Pt6InSb [Fm-3m]
functional: ML-DFT-r2SCAN
cohesive energy including spin-orbit coupling: 4.7 eV atom⁻¹

CoMnTe2 [P-4m2]
functional: ML-r2SCAN+rVV10
cohesive energy including spin-orbit coupling: 3.4 eV atom⁻¹

Bi2ZnSnO6 [P21/c]
functional: ML-DFT-r2SCAN
cohesive energy including spin-orbit coupling: 3.9 eV atom⁻¹

PdSeO3 (palladium selenite) [P2]
functional: ML-DFT-r2SCAN
cohesive energy including spin-orbit coupling: 3.7 eV atom⁻¹

Pd4Al3 [I4/mmm]
functional: ML-DFT-r2SCAN
cohesive energy including spin-orbit coupling: 4.7 eV atom⁻¹

Hf3Tl2GaF15 [C2/c]
functional: ML-DFT-r2SCAN
cohesive energy including spin-orbit coupling: 5.2 eV atom⁻¹

PtIrBr7 [R-3]
functional: ML-r2SCAN+rVV10
cohesive energy including spin-orbit coupling: 2.8 eV atom⁻¹

UScPo3 [Cmcm]
functional: ML-r2SCAN+rVV10
cohesive energy including spin-orbit coupling: 3.8 eV atom⁻¹

Al3TiCa12 [Pm]
functional: ML-DFT-r2SCAN
cohesive energy including spin-orbit coupling: 2.6 eV atom⁻¹

La2Rh2PdSi3 [Amm2]
functional: ML-DFT-r2SCAN
cohesive energy including spin-orbit coupling: 5.6 eV atom⁻¹

Ca4RhIr5 [P4/mmm]
functional: ML-DFT-r2SCAN
cohesive energy including spin-orbit coupling: 4.8 eV atom⁻¹

Mo3MgGa2 [Cmmm]
functional: ML-DFT-r2SCAN
cohesive energy including spin-orbit coupling: 4.1 eV atom⁻¹

K4Rb2BiAs [P-6m2]
functional: ML-r2SCAN+rVV10
cohesive energy including spin-orbit coupling: 1.8 eV atom⁻¹

BaNb2Si2Sn [F222]
functional: ML-DFT-r2SCAN
cohesive energy including spin-orbit coupling: 4.9 eV atom⁻¹

Ca2VIr3Ge4 [P-4m2]
functional: ML-DFT-r2SCAN
cohesive energy including spin-orbit coupling: 4.9 eV atom⁻¹

Ni3Te2Au4 [P222_1]
functional: ML-DFT-r2SCAN
cohesive energy including spin-orbit coupling: 3.6 eV atom⁻¹